# Values estimated by a neural network for real and hypothetical materials

Compound & Space group & Case & Theory & Remark & Result \\
\hline
KCdAgSnTe$_3$Se & No. 111 & - & ML-r²SCAN+rVV10 & without LO-TO splitting & highest Γ-point phonon frequency 207 cm^-1 \\
La$_3$AsO$_3$ & No. 12 & carbon-for-arsenic substitution (C$_\text{As}$) & ML-HSE06 & further charges may be stable & ε(0/-) − E$_v$ 0.5 eV \\